Learned estimates of DFT results for possibly hypothetical materials (not calculations):

## Sr2NAmO6 in P2_1/c, no. 14
ML-r2SCAN shifted to the HSE06 gap results
long-wavelength Δn: 0.048

## Na2CuNiF6 in P21/c
ML-r2SCAN shifted to the HSE06 gap results
long-wavelength Δn: 0.0173